Machine-learning estimates for known or invented materials (not calculations)

With ML-r2SCAN meta-GGA, we obtain for a-Li26Mo70P4 (remark: a learned potential made the glass; the modulus is about 15% above a fully relaxed glass's) a Young's modulus E of 116 GPa.